Rough figures, taken from calculations and perturbed at random.

As for the scandium diboride (10−11) (aluminium diboride structure)/calcium(111) interface, the work of separation with approximate r2SCAN+rVV10 comes out at 1.9 J/m².
The unrelaxed work of separation that approximate r2SCAN+rVV10 assigns to monolayer antimonene on Au(100) is 0.68 J/m².
Turning to a Ge–Zr defect pair (Ge_La–Zr_La) in hexagonal lanthanum oxide (remark: Ge_La–Zr_La(0) has rearranged away from the named sites; the host may rearrange around Ge_La–Zr_La(0)), the approximate DFT-HSE06 metastable transition level below conduction band (0/-1) amounts to 0.93 eV.
If approximate HSE06 + spin-orbit coupling is used for the interface of Sn0.03125Ge0.96875 with Mg0.0625Zn0.9375Se (substrate: GaAs(110)), the resulting hole barrier from the first layer into the second is about 1.55 eV.
When a (10-13) ruthenium grain boundary in its second structural form with one S atom each on the spacious and tight substitutional sites is treated with approximate DFT-r2SCAN, the segregation energy per defect is about -1.4 eV.
In approximate r2SCAN (VASP, relaxed), the segregation energy from the bulk associated with gallium substituted for silicon at site 5 (next to 1 Ti and 4 Si) in atomic layer 1 of wide sample 6 of an amorphous Ti0.50Si0.50 contact on silicon is -1.0 eV.
With approximate r2SCAN+rVV10, the work of separation for a cuprous oxide (111)/ScAlN2(100) [wurtzite (11-20)] stack is about 1.87 J/m².
For a system consisting of carbon incorporated in the film on the silicon site surrounded by 7 titanium and 2 silicon atoms (site 7) in sample 1 of silicon contacted with amorphous Ti0.62Si0.38, the approximate HSE06 (VASP, unrelaxed) shift of the electron barrier is about -0.10 eV.
